Formula; Symmetry; Method; Remark; top zone-centre optical mode [cm⁻¹]
C15H15NO8; No. 2; ML-HSE06; without LO-TO splitting; 3384